Calculated results with some random noise added

According to approximate DFT (r2SCAN), vacancy-mediated boron diffusion on the silicon sublattice in 3C-silicon carbide (neutral charge state, unpaired electrons: 1) has a 3D migration energy barrier E_m of 7.27 eV.